# Values estimated by a neural network (not calculations)

When the point defect Mg(i) in Mg3CdS4 (Pmn21) is calculated with ML-DFT-HSE06 (remark: further charges may be stable), the (+1/0) defect level above the top of the valence band is 3.35 eV. When amorphous Ti56S44 oxynitride with 33% N is calculated with ML-DFT-r2SCAN (remark: a learned potential made the glass), the energy of formation per atom is -1.88 eV per atom.